Surrogate-model predictions for known or invented materials (not simulated directly).

| Formula | Functional | Remark | Zero-frequency dielectric constant |
|---|---|---|---|
| a-C₇H₂₂N₈Si₆₃ (ρ = 2.010 g/cm³) | ML-r2SCAN | a learned potential made the glass | 12.1 |
| amorphous Ta87Sn13 oxide | ML-r2SCAN | a learned potential made the glass | 18.2 |